Estimates, from a fitted model

Table. ML-estimated hardness [GPa].
CeCIr3, 6.9
Y3NaF10, 2.93
OScFe2 (Fm-3m), 7.9
Ce0.5Mn0.5Pd3, 3.83
Sc2Si2Cd, 6.9
PdSi2, 8.1
Sc5Nd3O12, 10.1
CuV8, 5.2
PbGaEu, 1.70
Ce0.9Sm0.1Zn3P3 (P63/mmc, No. 194), 4.57
Sr6Li7Tl3Zn2Si8, 3.87
Rb0.74Cs0.26, 0.161
NiZnHf, 7.2
PdNdS3 (Cmmm, No. 65), 3.39
CuMn6TmGe5, 7.3
Co5Si0.95Ru0.05B2, 11.4